Estimates from a network trained on simulations for materials that may not exist (not simulated directly).

1. Mn₈Sc₃Y₉ [P-62m], (10-10) face: ML-r2SCAN work function 3.1 eV
2. In₆ZnSrBaO₁₂ [P-6], (10-11) face: ML-r2SCAN E_surf 1.2 J/m2
3. SrBe2As2 [Cm], temperature: 300: ML-r2SCAN Tr(κL)/3 of the isotopically pure material at 300 K (BTE, r2SCAN functional) 8 W m-1 K-1
4. In₃Cu₄PdBa₂ [P-4m2]: ML-r2SCAN Drude plasma energy ħΩ_p 4.3 eV
5. C₁₀H₁₀B₄OS [P-1]: ML-r2SCAN+rVV10 mh 6 mₑ
6. AmEuK₄Ge₂Se₁₀ [P2/c]: ML-r2SCAN+rVV10 mh 5 mₑ
7. AlAu₃Ca₂ [Cm]: ML-r2SCAN E_form -0.8 eV/atom
8. In [I4/mmm], dilute Ni solute: ML-r2SCAN enthalpy of dissolution of the solute from its elemental form 0.9 eV
9. RbKSiS3 [C2/m]: ML-r2SCAN+rVV10 effective mass of electrons 1.0 mₑ
10. titanite-type AlCaSiO₄F, Ce_Ca: ML-r2SCAN with HSE06 band edges (remark: further charges may be stable) donor level (+/0) above Ev 6.5 eV
11. carlfriesite (CaTe₃O₈), F_O, under the most favorable growth conditions for the defect: ML-r2SCAN with HSE06 band edges (remark: further charges may be stable) formation energy for EF in the middle of the band gap 0.5 eV
12. CaZn₂P₂(10-11) covered by cubic CuI(110): ML-r2SCAN+rVV10 (remark: this method failed a lab check) work of separation (WoS) 0.4 J/m2